Surrogate-model predictions

{"compound": "bulk hexagonal BN", "system": "K_i-Li_i pair", "method": "estimated HSE06", "binding energy (Fermi level at the valence band's top) [eV]": -0.75}
{"compound": "monoclinic Ga2O3", "system": "Mo at a Ga site beside Ca replacing a Ga atom", "method": "surrogate HSE06", "neutral binding energy [eV]": 2.9}
{"compound": "m-ZrO2", "system": "Ba on the Zr sublattice adjacent to Cl on the O sublattice", "method": "estimated HSE06", "binding energy with the Fermi level at the host's own trapped hole's level [eV]": 0.6}
{"compound": "4H-SiC", "space_group": "P63mc", "system": "Bi substituting for Si paired with Mg at a Si site", "method": "estimated HSE06", "binding energy of the 0 complex [eV]": 0.61}
{"compound": "monoclinic HfO2", "system": "Fe at a Hf site paired with interstitial Co", "method": "surrogate HSE06", "binding energy (positive if they attract) (Fe_Hf(-2) + Co_i(-1) → Fe_Hf–Co_i(-3)) [eV]": 0.4}
{"compound": "InGaZnO4", "space_group": "P2/m", "system": "complex of substitutional silicon on the gallium sublattice and substitutional tin on the zinc sublattice, an ordered alloy", "method": "estimated HSE06", "equilibrium binding energy at mid-gap [eV]": -0.57}
{"compound": "θ-Al2O3", "space_group": "C2/m", "system": "nearest-neighbour configuration of P at a site normally held by O and Cl at an interstitial site", "method": "surrogate HSE06", "defect-pair binding energy for P_O(+2) + Cl_i(+1) → P_O–Cl_i(+3) [eV]": 1.33}
{"compound": "Hf0.5Zr0.5O2 in hafnia's polar orthorhombic form, with Hf and Zr in alternate (001) planes", "system": "interstitial Fe immediately neighbouring C on the Zr sublattice", "method": "ML-HSE06", "energy gain upon C_Zr(-2) + Fe_i(0) → C_Zr–Fe_i(-2) [eV]": 1.98}
{"compound": "zinc-blende SiGe", "space_group": "F-43m", "system": "one N atom in place of a host Ge atom directly beside a single Hf atom replacing Si, an ordered alloy", "method": "surrogate HSE06", "Fermi-level-dependent binding energy at the valence band's top [eV]": 1}
{"compound": "α-quartz SiO2", "system": "Cd on Si's site next to S on O's site", "method": "ML-estimated HSE06", "association energy for Cd_Si(0) + S_O(0) → Cd_Si–S_O(0) [eV]": 3.96}
{"compound": "w-AlN", "system": "P at a N site next to Sn in place of one Al atom", "method": "surrogate HSE06", "neutral binding energy [eV]": 0.61}
{"compound": "β-Si3N4", "system": "complex of substitutional Mn on the Si sublattice and interstitial H", "method": "surrogate HSE06", "E_B (neutral) [eV]": 3.18}
{"compound": "ZrSiO4", "space_group": "I41/amd", "system": "Al_Si-S_O complex", "method": "estimated HSE06", "binding energy of the -1 complex [eV]": 0.06}
{"compound": "wurtzite BeO", "system": "S_O-Be_i pair", "method": "ML-HSE06", "binding energy (Fermi level at mid-gap) [eV]": 0.7}
{"compound": "silicon", "system": "nearest-neighbor pair of interstitial Mn and In at a Si site", "method": "surrogate HSE06", "binding energy of the pair in charge state 0 [eV]": 0.71}
{"compound": "zinc-blende InP", "system": "complex of an extra Na atom between lattice sites and substitutional Cd on the In site at nearest-neighbour separation", "method": "estimated HSE06", "charge-neutral pair binding energy [eV]": 1.78}
{"compound": "C", "space_group": "Fd-3m", "system": "first-neighbour pair formed by As substituting for C and one Bi atom in place of a host C atom", "method": "ML-predicted HSE06", "binding energy of the complex formed via As_C(+1) + Bi_C(-1) → As_C–Bi_C(0) [eV]": 0.55}
{"compound": "orthorhombic Si2N2O", "system": "substitutional As on the N site next to a vacant O site", "method": "surrogate HSE06", "binding energy (Fermi level at mid-gap) [eV]": 0.74}
{"compound": "wurtzite GaN", "space_group": "P63mc", "system": "V_N defect next to Ba substituting for Ga", "method": "estimated HSE06", "binding energy (positive if they attract) (Ba_Ga(0) + v_N(+1) → Ba_Ga–v_N(+1)) [eV]": 2.27}
{"compound": "cubic BAs", "system": "complex of a nitrogen atom occupying an arsenic site and a vacant arsenic site", "method": "estimated HSE06", "binding energy (positive if they attract) (N_As(0) + v_As(+1) → N_As–v_As(+1)) [eV]": 0.41}
{"compound": "hexagonal La2O3", "system": "one Ti atom in place of a host La atom as a nearest neighbour of a single H interstitial", "method": "ML-estimated HSE06", "binding energy (positive if they attract) (between neutral defects) [eV]": 2.77}
{"compound": "zinc-blende GaP", "space_group": "F-43m", "system": "C-on-Ga substitution paired with Sc at a site normally held by Ga at nearest-neighbour distance", "method": "ML-HSE06", "binding energy for C_Ga(-1) + Sc_Ga(0) → C_Ga–Sc_Ga(-1) [eV]": 0.4}
{"compound": "cubic Sc2O3", "space_group": "Ia-3", "system": "Ni interstitial and a single La atom replacing Sc side by side", "method": "ML-HSE06", "binding energy (positive if they attract) (La_Sc(0) + Ni_i(-2) → La_Sc–Ni_i(-2)) [eV]": 0.6}
{"compound": "cubic ZnS", "system": "C on S's site next to Hf on Zn's site", "method": "ML-predicted HSE06", "complex binding energy for total charge +2 [eV]": 0.52}
{"compound": "cubic Y2O3", "space_group": "Ia-3", "system": "C_Y-Ga_Y pair", "method": "estimated HSE06", "reaction energy gain for C_Y(+1) + Ga_Y(0) → C_Y–Ga_Y(+1) [eV]": 0.92}
{"compound": "zinc-blende GaAs", "system": "nearest-neighbour configuration of a vacancy left by a missing Ga atom and substitutional Zr on the Ga site", "method": "ML-estimated HSE06", "fixed-charge binding energy (q = -2) [eV]": 1.05}
{"compound": "tetragonal SrTiO3", "system": "Fe_Sr-Zr_Sr complex", "method": "estimated HSE06", "binding energy (positive if they attract) (Fe_Sr(+1) + Zr_Sr(+2) → Fe_Sr–Zr_Sr(+3)) [eV]": 0.03}